Estimates, from a fitted model

Columns: ML-estimated bulk modulus B [GPa]; ML-estimated thermal conductivity [W/(m K)]; ML-estimated Vickers hardness H_V [GPa]
MoK₉P₅ is 19.6, 1.3, 1.5
Al₀.₉₅Ni₀.₀₅ is 82, 76, 2.9
CeIrIn₄.₂Co₀.₈ is 99, 12, 3.8
Sn₃Cd₇LuO₁₆ is 156, 2.6, 6.8
cobalt(III) oxide is 236, 17, 16
LaTm2Si2AsO11 is 148, 2.4, 8
Cr0.82Fe0.18 is 190, 11, 5.4
V0.91Cr0.09 is 169, 24, 3.6
tantalum dihydride is 185, 39, 6.8
In₅Ir₃HoLa is 111, 13, 4.7
NaVCa₂O₆ (C2/c) is 63, 2.6, 4.6
WMn₃S₆ is 54, 1.9, 2.8
V₂Ga₂SrO₈ is 69, 1.9, 6.1
Sc₂SrPr₂O₇ is 149, 2.2, 9
BaZn₄Sb₁₂ (Im3̄) is 45.7, 1.1, 3.1
Zn₀.₉₇Fe₀.₀₃S is 77, 12, 2.2
Al₀.₂₃Fe₀.₇₇O₂H is 150, 5.8, 7.0
KCu₄Sb₁₂ is 55, 4.5, 3.0
DyO₂ is 177, 5.2, 7.7
NiSCl is 39.6, 5.6, 3.3
Ti₂Zr₃Si₄Ge is 144, 14, 13
Al₀.₉As₀.₁ is 74, 57, 2.6
Al₂Ba₂CsF₁₁ is 37.2, 1.5, 2.4
Gd2SeS2 is 68, 2.2, 2.8